Sn3Zn3P4 (#160) was studied in ML-r2SCAN+rVV10, where its free-carrier plasma frequency equals 1.4 eV. Within ML-r2SCAN, Sr dissolved in Ni at 450 K is found to have a Gibbs energy of GB segregation of -2.2 eV. A (110) slab of CaRaH4 (#58) was studied in ML-r2SCAN+rVV10, where its E_surf equals 0.5 J m-2. Within ML-r2SCAN+rVV10, Sr4OSe3 (#25) is found to have an electron band mass of 0.4 mₑ. Within an ML model of a dielectric-dependent hybrid + spin-orbit coupling, SrZr0.25Ge0.75O3/PbHfO3 on CaHfO3(001) (remark: this method failed a lab check) is found to have a valence band discontinuity ΔE_v (positive if higher in the first layer) of -0.9 eV. Within ML-r2SCAN, a (10-1) slab of Ga3GdO6 (#15) (from the bulk band edges) is found to have an E_vac − E_VBM of 7.2 eV. BaCsPO4 (#62) was studied in ML-r2SCAN+rVV10, where its estimated E_g equals 5.7 eV. Within ML-r2SCAN, a (010) slab of cesium iron(III) diphosphate (#14) (from the bulk band edges) is found to have an E_vac − E_VBM of 6.9 eV.